Q: What does ML-r2SCAN give for monoclinic Ag3MgLa2 [Cm]?
A: The average acoustic velocity is 1.63 km s⁻¹.

Task: estimate the ML-r2SCAN result for BaIrZn2Ge [P4/mmm].
Answer: average acoustic velocity 2.42 km s⁻¹

Task: estimate the ML-r2SCAN result for tetragonal AsWSe [P4/nmm].
Answer: average acoustic velocity 2.74 km s⁻¹

Q: What does ML-r2SCAN give for Y5NiBi4 [P4/mmm]?
A: The average acoustic velocity is 2.21 km s⁻¹.

Task: estimate the ML-r2SCAN result for tetragonal AgMg4Y3 [P4/mmm].
Answer: average acoustic velocity 2.80 km s⁻¹

Q: What does ML-r2SCAN give for monoclinic IrW3 [P2/m]?
A: The average acoustic velocity is 3.18 km s⁻¹.

Q: What does ML-r2SCAN give for cubic Ru2MoLa [Fm-3m]?
A: The average acoustic velocity is 1.82 km s⁻¹.

Q: What does ML-r2SCAN+rVV10 give for RbTb2Ag3Se5 [Cmcm]?
A: The average acoustic velocity is 2.13 km s⁻¹.

Task: estimate the ML-r2SCAN result for Mo3CrIn2C2 [I-4m2].
Answer: average acoustic velocity 3.62 km s⁻¹

Q: What does ML-r2SCAN+rVV10 give for tetragonal BiPrCeTe [I-4m2]?
A: The average acoustic velocity is 2.26 km s⁻¹.

Task: estimate the ML-r2SCAN result for monoclinic Au5Cu14Mg7Y [Pm].
Answer: average acoustic velocity 2.23 km s⁻¹

Task: estimate the ML-r2SCAN result for tetragonal AuIr2B2 [I4/mmm].
Answer: average acoustic velocity 2.68 km s⁻¹

Q: What does ML-r2SCAN give for orthorhombic Ru3Ir2Ni3Sr2Ba2 [Amm2]?
A: The average acoustic velocity is 2.08 km s⁻¹.

Task: estimate the ML-r2SCAN result for rhombohedral Al2Ni13Te5 [R-3m].
Answer: average acoustic velocity 2.34 km s⁻¹

Task: estimate the ML-r2SCAN result for orthorhombic HgZn6Mg5Sr [Fmm2].
Answer: average acoustic velocity 2.70 km s⁻¹

Task: estimate the ML-r2SCAN result for orthorhombic AlMg3 [Cmcm].
Answer: average acoustic velocity 3.84 km s⁻¹